Surrogate-model predictions

When CuTe (001) (Pmmn)/LaN (100) (Fm-3m) is calculated with ML-estimated r²SCAN+rVV10 (remark: this method failed a lab check: work of separation), the ideal work of separation (W_sep) is 0.66 J m-2. We ran ML-estimated r²SCAN+rVV10 on ScAl₃ (111) (Pm-3m)/CoSi₂ (111) (Fm-3m) and found that its ideal work of separation (W_sep) is 2.61 J m-2. When AgMg (110)/Co2Si-structured Ni₂Si (100) is calculated with ML-estimated r²SCAN+rVV10 (remark: this method has passed no lab check, and failed one on pairs that react), the separation work is 2.51 J m-2. We ran ML-estimated r²SCAN+rVV10 on Cr₅B₃ (112) (I4/mcm)/CuTe (001) (Pmmn) and found that its ideal work of separation (W_sep) is 2.37 J m-2. When TiSi (001) (Pnma)/HoRh (110) (Pm-3m) is calculated with ML-estimated r²SCAN+rVV10, the ideal work of separation (W_sep) is 2.91 J m-2. We ran ML-estimated r²SCAN+rVV10 on Ti₃Ge (110) (I-4)/YCo₅ (10-10) (P6/mmm) and found that its ideal work of separation (W_sep) is 4.4 J m-2. When Co₂MnSn (110) (Fm-3m)/BaHCl (001) (P4/nmm) is calculated with ML-estimated r²SCAN+rVV10 (remark: this method failed a lab check: work of separation), the ideal work of separation (W_sep) is 0.46 J m-2. When TaRu (110) (P4/mmm)/In₄Te₃ (010) (Pnnm) is calculated with ML-estimated r²SCAN+rVV10 (remark: this method failed a lab check: work of separation), the ideal work of separation (W_sep) is 1.94 J m-2. When Ni₃P (100) (I-4)/As₂O₅ (100) (P2₁2₁2₁) is calculated with ML-estimated r²SCAN+rVV10 (remark: this method failed a lab check: work of separation), the ideal work of separation (W_sep) is 2.26 J m-2. When Mo (111) (Im-3m)/Pd₁₃Te₃ (111) (Fd-3m) is calculated with ML-estimated r²SCAN+rVV10, the ideal work of separation (W_sep) is 4.78 J m-2. When Ni(111) on AlF3(10−10) (rhombohedral trifluoride structure) is calculated with ML-estimated r²SCAN+rVV10 (remark: this method failed a lab check: a work of adhesion's change between two substrates), the separation work is 0.75 J m-2. When Ti₃AlN (100) (Pm-3m)/Pt₂Si (101) (I4/mmm) is calculated with ML-estimated r²SCAN+rVV10, the ideal work of separation (W_sep) is 3.36 J m-2. When LuMg (111) (Pm-3m)/Ru (10-11) (P6₃/mmc) is calculated with ML-estimated r²SCAN+rVV10, the ideal work of separation (W_sep) is 3.85 J m-2. When CaMg₂N₂ (0001) (P-3m1)/RuTe₂ (111) (Pa-3) is calculated with ML-estimated r²SCAN+rVV10, the ideal work of separation (W_sep) is 0.95 J m-2. When Fm-3m NaCl(110) on R-3m Ba3V2O8(01-12) is calculated with ML-estimated r²SCAN+rVV10, the ideal work of separation (W_sep) is 0.87 J m-2. We ran ML-estimated r²SCAN+rVV10 on Hf (0001)/ZrO₂ (110) (polar orthorhombic hafnia type) (remark: this method failed a lab check: a work of adhesion's change between two substrates) and found that its separation work is 2.41 J m-2. We ran ML-estimated r²SCAN+rVV10 on Pm-3m CsCl(110) on F-43m BAs(110) and found that its ideal work of separation (W_sep) is 0.28 J m-2. When ThGe (100) (Fm-3m)/Cu₃Al (001) (Pmmn) is calculated with ML-estimated r²SCAN+rVV10, the ideal work of separation (W_sep) is 2.23 J m-2. When F-43m CdTe(100) on R-3m CuGaO2(01-12) is calculated with ML-estimated r²SCAN+rVV10, the ideal work of separation (W_sep) is 0.41 J m-2. We ran ML-estimated r²SCAN+rVV10 on P-6m2 NbN(10-10) on I-4 ZnIn2Se4(001) (remark: this method failed a lab check: work of separation) and found that its ideal work of separation (W_sep) is 0.59 J m-2. When CuS (0001) (P6₃/mmc)/Ca₃SiO (100) (Pnma) is calculated with ML-estimated r²SCAN+rVV10 (remark: this method failed a lab check: work of separation), the ideal work of separation (W_sep) is 1.97 J m-2. We ran ML-estimated r²SCAN+rVV10 on Ta₅Si₃ (110) (I4/mcm)/W (110) (Pm-3n) and found that its ideal work of separation (W_sep) is 5.84 J m-2. When Ir (001)/scheelite-structured CaMoO₄ (112) is calculated with ML-estimated r²SCAN+rVV10 (remark: this method failed a lab check: a work of adhesion's change between two substrates), the separation work is 1.09 J m-2. We ran ML-estimated r²SCAN+rVV10 on ZrSi₂ (021) (Cmcm)/Ni₃Sn₄ (001) (C2/m) and found that its ideal work of separation (W_sep) is 1.99 J m-2. We ran ML-estimated r²SCAN+rVV10 on Pb (111)/lithiophosphate-structured Li₃PO₄ (110) (remark: this method failed a lab check: a work of adhesion's change between two substrates) and found that its separation work is 0.32 J m-2. When P4/mmm TiAl(001) on Pnma SrHfO3(001) is calculated with ML-estimated r²SCAN+rVV10 (remark: this method failed a lab check: work of separation), the ideal work of separation (W_sep) is 2.29 J m-2. When Re (10-10) (P6₃/mmc)/Hf₂Si (001) (I4/mcm) is calculated with ML-estimated r²SCAN+rVV10, the ideal work of separation (W_sep) is 5.11 J m-2. We ran ML-estimated r²SCAN+rVV10 on LaRhO₃ (001) (Pnma)/CaZrO₃ (001) (Pnma) and found that its ideal work of separation (W_sep) is 3.18 J m-2. We ran ML-estimated r²SCAN+rVV10 on Sb₂Te₂Se (0001) (R-3m)/Y₆WO₁₂ (10-11) (R-3) and found that its ideal work of separation (W_sep) is 0.38 J m-2. When ZrGe₂ (010) (Cmcm)/Bi₂Al₄O₉ (010) (Pbam) is calculated with ML-estimated r²SCAN+rVV10 (remark: this method failed a lab check: work of separation), the ideal work of separation (W_sep) is 1.53 J m-2. We ran ML-estimated r²SCAN+rVV10 on Pm-3m ThRh3(100) on P-1 Nb2Se9(001) (remark: this method failed a lab check: work of separation) and found that its ideal work of separation (W_sep) is 3.32 J m-2. When TiAl (101)/orthorhombic perovskite-structured NaTaO₃ (001) is calculated with ML-estimated r²SCAN+rVV10 (remark: this method failed a lab check: a work of adhesion's change between two substrates), the separation work is 1.83 J m-2.